NaCuMgTe₂ [P2/m] / ML-r2SCAN / bulk modulus: 32.0 GPa
HgNbO₄ [Pmn2₁] / ML-r2SCAN / bulk modulus: 91 GPa
Sc₁₁Mg₄Zr₅Sb₂₀ [I4/m] / ML-r2SCAN / bulk modulus: 69 GPa
GaSiSbSe [R3m] / ML-r2SCAN / bulk modulus: 25.0 GPa
LaTm3Al4O12 [Pm] / ML-r2SCAN / bulk modulus: 216 GPa
Ba4ZnCd3SbF13 [P4/nmm] / ML-r2SCAN+rVV10 / bulk modulus: 73 GPa
La₃InN₂ [P6₃/mmc] / ML-r2SCAN / bulk modulus: 74 GPa
Be₂ZnAl [P4/mmm] / ML-r2SCAN / bulk modulus: 106 GPa